Estimated by a model fitted to DFT

- Ni (space group Fm-3m), Be migration by the vacancy mechanism, fcc, on Ni's site, paired with a vacancy of Ni: surrogate r2SCAN migration barrier 1.09 eV